Approximate values from a learned model for materials that may not exist (not first-principles results).

compound  symmetry  case  method  remark  result
orthorhombic AgAlSeS  I2$_1$2$_1$2$_1$  -  ML-r2SCAN  -  electronic permittivity 5.68
Rb2ZrO3  Cmcm  -  ML-HSEsol  -  energy of formation -2.58 eV/atom
Mo in Ru at 600 K  -  -  ML-r2SCAN  -  free energy of segregation to grain boundaries -0.15 eV
PbTiO3/CaSn0.5Ge0.5O3 on LaAl0.75Ga0.25O3(001)  -  -  an ML model of a dielectric-dependent hybrid + spin-orbit coupling  this method failed a lab check  electron barrier from the first layer into the second 0.77 eV
SrB2O4  P21/c  (010) surface, from the bulk band edges  ML-HSE06  -  ionization energy 7.41 eV
P-6m2 TaN(10-11) on P4132 Mo3Al2C(110)  -  -  ML-r2SCAN+rVV10  this method failed a lab check  work of separation 4.67 J/m²
amorphous Si69La19Ga12 oxide  -  -  ML-r2SCAN+rVV10  a learned potential made the glass  formation energy -3.03 eV/atom
Pm$\bar{3}$m HfRu(100) on top of P4$_2$/mnm MgTa$_2$O$_6$(100)  -  -  ML-r2SCAN+rVV10  this method failed a lab check  work of separation 2.27 J/m²
In$_{0.8125}$Ga$_{0.1875}$As$_{0.5}$P$_{0.5}$/In$_{0.3125}$Al$_{0.6875}$As$_{0.875}$P$_{0.125}$ interface, (110) orientation, at the in-plane lattice constant of InP  -  -  ML-HSE06 + spin-orbit coupling  this method failed a lab check  electron barrier from the first layer into the second 0.62 eV
non-crystalline Zr$_{0.44}$Al$_{0.31}$Si$_{0.14}$Ti$_{0.11}$O$_{1.845}$  -  -  ML-r2SCAN+rVV10  a learned potential made the glass  Young's modulus 127 GPa
monoclinic ScHf$_6$N  C2/c  (10$\bar{1}$)-oriented surface  ML-LDA  -  work function 3.71 eV
orthorhombic Zn$_2$SiGeN$_4$  Pmn2$_1$  (010)-oriented surface, from the bulk band edges  ML-HSE06  -  ionization energy 6.23 eV
triclinic Mg$_5$GeP$_2$O$_{12}$  P1  Mg$_{\mathrm{P}}$ center  ML-r2SCAN with HSE06 band edges  further charges may be stable  transition level above valence band (0/-1) 2.01 eV
tetragonal Fe$_3$Co$_4$In  P4/mmm  (112)-oriented surface  ML-RPBE  -  adsorption energy of C by RPBE 1.64 eV
R-3m NaN3(01-12) on F-43m GaAs(111)B, fit 3  -  -  ML-r2SCAN+rVV10 with HSE06 band edges  -  valence offset (film less substrate) -2.37 eV
β-(Al$_{0.375}$Ga$_{0.625}$)$_2$O$_3$/β-(Al$_{0.75}$In$_{0.25}$)$_2$O$_3$ interface, (010) orientation, at the in-plane lattice constant of β-AlSc$_{0.5}$Ga$_{0.5}$O$_3$  -  -  an ML model of a dielectric-dependent hybrid + spin-orbit coupling  this method failed a lab check  electron barrier from the first layer into the second -0.09 eV
R-3m KBiS2(10-14) on P63/mmc InSe(0001)  -  -  ML-r2SCAN+rVV10 with HSE06 band edges  -  valence offset (film less substrate) 0.42 eV
I4$_1$/amd Sn(100) on top of Pna2$_1$ BiInO$_3$(010)  -  -  ML-r2SCAN+rVV10  this method failed a lab check  work of separation 0.92 J/m²
hexagonal Sc$_6$NiSi$_2$  P$\bar{6}$2m  (10$\bar{1}$0)-oriented surface  ML-r2SCAN  -  surface energy 1.33 J/m2
Fm$\bar{3}$m RbF(100) on top of P$\bar{3}$m1 HfS$_2$(0001)  -  -  ML-r2SCAN+rVV10  this method failed a lab check  work of separation 0.20 J/m²
Tl2MoO4  Imma  -  ML-r2SCAN+U  without LO-TO splitting  top optical phonon 900 cm-1
triclinic Na$_2$InBiCl$_6$  P$\bar{1}$  -  ML-r2SCAN+U+rVV10  -  hole mass 1.23 m_e
C2/c Li3TaO4(001) on Pna21 MgSiN2(010), fit 2  -  -  ML-r2SCAN+rVV10 with HSE06 band edges  -  valence offset (film less substrate) -1.51 eV
monoclinic Ti$_8$ON$_2$  C2/m  (11$\bar{1}$)-oriented surface  ML-r2SCAN+rVV10  -  work function 3.44 eV
orthorhombic Ag$_3$SbS$_4$  Pmn2$_1$  Ag diffusion via vacancies, ion charge: 1, path: the easiest  ML-r2SCAN on a learned potential's paths  -  migration barrier 0.34 eV
I4/mmm Cs$_2$HgO$_2$(001)/Cmce P(010) heterojunction, coincidence cell 2  -  -  ML-r2SCAN+rVV10 with HSE06 band edges  -  valence offset (film less substrate) -0.36 eV
SrBi2Se2S2  P21/c  -  ML-r2SCAN+rVV10  -  estimated band gap 1.34 eV
Ag2Nb4O11  R-3c  (11-20) surface  ML-r2SCAN  -  surface energy 0.96 J/m2
orthorhombic Mn$_4$Fe$_7$Sn$_4$Hg$_2$  Pmmn  -  ML-r2SCAN  -  plasma energy in r2SCAN 3.68 eV
Sc2MoCN2  P3m1  -  ML-PBEsol  -  shear modulus 181 GPa
ZnSe0.6875Te0.3125/AlAs0.75P0.25 on GaAs(001)  -  -  ML-HSE06 + spin-orbit coupling  this method failed a lab check  hole barrier from the first layer into the second 0.24 eV
Os(0001)/Ca-terminated orthorhombic perovskite-type CaSnO$_3$(010) stack  -  -  ML-r2SCAN+rVV10 with HSE06 band edges  -  electron barrier 0.65 eV